- BaCa2HgC [P4/mmm]: ML-r²SCAN+rVV10 lowest plasmon 8 eV